Estimates, from a fitted model

For each compound: ML-estimated fundamental band gap [eV]; ML-estimated thermal conductivity [W/(m K)]; ML-estimated formation enthalpy [eV per atom]
CsTbTe$_4$, 0.9 0.81 -1.09
Lu$_{0.4}$Pr$_{0.6}$VO$_4$, 3.4 5.6 -3.13
Ag$_3$SbSe$_4$, 0.71 0.435 -0.15
Ag$_3$SeBr, 0.8 0.312 -0.25
AlAs$_{0.95}$Sb$_{0.05}$, 2.0 33.4 -0.57
Yb$_8$Sb$_2$S$_{15}$, 1.7 1.07 -1.77
Na2Sn0.2Ge0.8S3, 3.0 1.13 -1.01
Cl4Fe2I4Pd, 1.8 1.38 -0.60
Si$_{0.4}$As$_{0.6}$Se$_2$, 1.7 1.49 -0.28
Cr$_{0.56}$Ga$_{0.44}$CuO$_2$, 3.0 4.04 -1.68
FeZnTe$_3$O$_8$, 2.8 1.31 -1.31
CeTl$_{1.9}$K$_{0.1}$P$_2$S$_7$, 2.4 0.71 -0.91
CuO6, 2.2 3.64 -0.06
Hg3Se2ICl, 2.3 0.282 -0.44
SrBiClS2, 1.4 0.86 -1.48
cubic Zn$_{0.95}$Sr$_{0.05}$S (No. 216), 3.6 6.9 -1.09